Pt12CrNd4 shows an ML-estimated average atomic volume of around 17.38 Å³.
Ru2WO7 shows an ML-estimated linear expansion coefficient of around 4.8 10⁻⁶/K.
Ga1.38Fe0.62O3 shows an ML-estimated band gap energy of around 2.6 electron volts.
Na3PSe3O12 shows an ML-estimated average atomic volume of around 14.34 Å³.
FeSr2NbO6 shows an ML-estimated band gap energy of around 1.7 electron volts.
Rh3Eu5 (P6_3/mcm, #193) shows an ML-estimated c-axis length of around 0.679 nm.
PbIO3 shows an ML-estimated polycrystalline bulk modulus of around 27.7 gigapascals.
Bi2Ag2Fe2S3Cl8 shows an ML-estimated band gap energy of around 2.3 electron volts.
VSb4 shows an ML-estimated linear expansion coefficient of around 14.7 10⁻⁶/K.
InKCl4 (R3c, #161) shows an ML-estimated c-axis length of around 1.280 nm.
PbAsSe4Bi shows an ML-estimated band gap energy of around 0.45 electron volts.
Al8Cu4Sm shows an ML-estimated average atomic volume of around 15.43 Å³.
FeLuLa3S7 shows an ML-estimated average atomic volume of around 22.8 Å³.
ZnCaC2O6 shows an ML-estimated static dielectric constant of around 7.6.
Sn0.09Ge0.91 shows an ML-estimated band gap energy of around 0.21 electron volts.
Pb2MoSeO7 shows an ML-estimated band gap energy of around 3.0 electron volts.